Estimates for ideal, clean interfaces

## tetragonal TaAs(103) deposited on hexagonal YSF(0001)
surrogate r²SCAN+rVV10 results
remark: this method failed a lab check: work of separation
work of separation: 0.6 J/m²